Crystal, Space group, System, Method, E_form [eV]
BeRu2Dy2Sb3, #38, "neutral V_Dy, Dy-rich", ML-DFT (r2SCAN), 3.4
SrLa3Al2Nb2O12, P1, "neutral O vacancy, O-rich", ML-DFT (r2SCAN), 6.2
AlS, #44, "neutral V_S, S-rich", ML-DFT (r2SCAN), 3.8
PdZn2, I4/mmm, "neutral Pd vacancy, Pd-rich", ML-DFT (r2SCAN), 1.6
Cu5Sr3, #63, "neutral V_Sr, Sr-rich", ML-DFT (r2SCAN), 1.7
GeSi4Se6, #216, "neutral V_Se, Se-rich", ML-r²SCAN+rVV10, 2.2
TeSe2, C2/c, "neutral Te vacancy, Te-rich", ML-DFT (r2SCAN), 1.3
Ag5Ba5O14, #164, "neutral V_O, O-rich", ML-DFT (r2SCAN), -0.2
GaTl3As4, #215, "neutral V_As, As-rich", ML-r²SCAN+rVV10, 1.3
Bi3LaTe6, #11, "neutral V_Te, Te-rich", ML-r²SCAN+rVV10, 1.5
Sc2YNdO6, #137, "neutral V_O, O-rich", ML-DFT (r2SCAN), 6.8
Hf2Co2C3, C2/m, "neutral C vacancy, C-rich", ML-DFT (r2SCAN), 1.0
AgFeO4Se, #4, "neutral V_O, O-rich", ML-r²SCAN+U, 2.3
ScAgO2, #166, "neutral V_Sc, Sc-rich", ML-DFT (r2SCAN), 13.0
Ca3Ba8, #12, "neutral V_Ca, Ca-rich", ML-DFT (r2SCAN), 0.6
Bi3Th5, #193, "neutral V_Bi, Bi-rich", ML-DFT (r2SCAN), 3.3
Na4TeBr2, #65, "neutral V_Te, Te-rich", ML-DFT (r2SCAN), 3.6
Ir2FeAu4, R-3m, "neutral Au vacancy, Au-rich", ML-DFT (r2SCAN), 0.6
GaNiTa, #63, "neutral V_Ni, Ni-rich", ML-DFT (r2SCAN), 1.8
CuScP, #187, "neutral V_Cu, Cu-rich", ML-DFT (r2SCAN), 0.3
SbSiTe3, #148, "neutral V_Te, Te-rich", ML-DFT (r2SCAN), 1.6
Ni2Si, Pnma, "neutral Ni vacancy, Ni-rich", ML-DFT (r2SCAN), 1.2
ZrLu2O5, #62, "neutral V_O, O-rich", ML-DFT (r2SCAN), 6.2
GaCdAsS, #160, "neutral V_Ga, Ga-rich", ML-r²SCAN+rVV10, 4.2
BaMn7As6, C2/m, "neutral As vacancy, As-rich", ML-DFT (r2SCAN), 2.1
Ga6ZnAg5, #12, "neutral V_Zn, Zn-rich", ML-DFT (r2SCAN), 0.2
V8Hf3Sc, #8, "neutral Vac_V, V-rich", ML-DFT (r2SCAN), 1.7
Zn2CdS3, #43, "neutral V_Cd, Cd-rich", ML-DFT (r2SCAN), 4.2
ZrCaN2, #122, "neutral V_Zr, Zr-rich", ML-DFT (r2SCAN), 9.8
IrTi6As2, #189, "neutral V_As, As-rich", ML-DFT (r2SCAN), 4.6
YPO4, I41/a, "neutral P vacancy, P-rich", ML-DFT (r2SCAN), 13.3
AgCu7, #47, "neutral V_Ag, Ag-rich", ML-DFT (r2SCAN), 0.9